# Properties predicted by machine learning for real and hypothetical materials (not simulated directly)

ML-r²SCAN and r²SCAN+rVV10 run on BTe (P42/mnm, no. 136) finished: static dielectric constant ε0 = 8.7
ML-r2SCAN run on Nb12MoO33 (C2) finished: static dielectric constant ε0 = 41.1
ML-r²SCAN+U and HSE06 run on CrO6PTi (P42nm, no. 102) finished: static dielectric constant ε0 = 19.7
ML-r2SCAN run on Li3MoO12Ta4 (P1, no. 1) finished: static dielectric constant ε0 = 26.8
ML-r²SCANh run on AlGa2InO6 (Pbca, no. 61) finished: static dielectric constant ε0 = 10.3
ML-r2SCAN run on As2Os3S4 (P21, no. 4) finished: static dielectric constant ε0 = 19.8
ML-r2SCAN run on Al4Ge5Mg2O18 (Cccm, no. 66) finished: static dielectric constant ε0 = 6.05
ML-r²SCAN and r²SCAN+rVV10 run on Cl6Cs2LiTl (Fm-3m, no. 225) finished: static dielectric constant ε0 = 8.7
ML-r2SCAN run on AgO6SiTe (C2/c, no. 15) finished: static dielectric constant ε0 = 11.6
ML-r2SCAN run on Cd2Mg3Se5 (I-4m2, no. 119) finished: static dielectric constant ε0 = 7.8
ML-r²SCAN+rVV10 run on lithium gallium telluride (P-4m2, no. 115) finished: static dielectric constant ε0 = 9.6
ML-r²SCAN and r²SCAN+rVV10 run on CaF12Sb2 (C2, no. 5) finished: static dielectric constant ε0 = 4.35
ML-r2SCAN run on Ga3In3O12Sc2 (Ia-3d, no. 230) finished: static dielectric constant ε0 = 17.1
ML-r2SCAN run on TlCaVO4 (Cmcm) finished: static dielectric constant ε0 = 20.2
ML-r²SCAN and r²SCAN+rVV10 run on MgPS2Se (C2/m, no. 12) finished: static dielectric constant ε0 = 7.5
ML-r²SCAN+U and HSE06 run on AlCoFeO4 (P41, no. 76) finished: static dielectric constant ε0 = 11.6